Estimated by a model fitted to DFT

* W2C(101)/Fe(110): surrogate r2SCAN+rVV10 separation work 4.42 J/m2
* Fe(110) coating on NiSi2(111): surrogate r2SCAN+rVV10 (remark: this method has passed no lab check, and failed one on pairs that react) ideal work of separation (W_sep) 3.65 J/m2
* LiPd(10-11)/Ca2Ge(001): surrogate r2SCAN+rVV10 (remark: this method failed a lab check: work of separation) separation work 1.55 J/m2
* Pnma IrGe(011) on F-43m GaSb(110): surrogate r2SCAN+rVV10 (remark: this method failed a lab check: work of separation) separation work 1.48 J/m2
* Ni3S2(10-11)/AgAuF4(100): surrogate r2SCAN+rVV10 (remark: this method failed a lab check: work of separation) separation work 0.73 J/m2
* monoclinic Ga2O3(100)/CuAlTe2(001): surrogate r2SCAN+rVV10 separation work 0.25 J/m2
* Mg2Sn(110)/YPtSb(100): surrogate r2SCAN+rVV10 separation work 1.54 J/m2
* Y2BiO2(103)/Bi2O2Se(103): surrogate r2SCAN+rVV10 (remark: this method failed a lab check: work of separation) separation work 1.7 J/m2
* Pm-3m Ti3InN(100) on P-6m2 NbN(10-10): surrogate r2SCAN+rVV10 separation work 4.52 J/m2
* Cu2GeTe3(010)/HfSiS(001): surrogate r2SCAN+rVV10 separation work 0.31 J/m2
* Pt(001) coating on PtSi(210): surrogate r2SCAN+rVV10 (remark: this method has passed no lab check, and failed one on pairs that react) ideal work of separation (W_sep) 3.67 J/m2
* HfMo2(110)/ZrSi2(021): surrogate r2SCAN+rVV10 separation work 3.86 J/m2
* SrAgP(0001)/CaWO4(112): surrogate r2SCAN+rVV10 separation work 0.97 J/m2
* Ca3GeO(110)/CdBr2(0001) [4H polytype]: surrogate r2SCAN+rVV10 separation work 0.58 J/m2
* FeSe2(101)/SiSe2(110): surrogate r2SCAN+rVV10 separation work 0.35 J/m2
* VH2(110)/Cs2HgO2(101): surrogate r2SCAN+rVV10 (remark: this method failed a lab check: work of separation) separation work 0.32 J/m2